{"compound": "H₃₁C₂₉N₂Cl₃O₁₃", "space_group": "P2", "method": "ML-r2SCAN+rVV10", "average electron effective mass [mₑ]": 14.0}
{"compound": "SiO₂(111) (α-cristobalite structure)–Co(0001) interface", "method": "ML-r2SCAN+rVV10 with HSE06 band edges", "ΦBn [eV]": 4.68}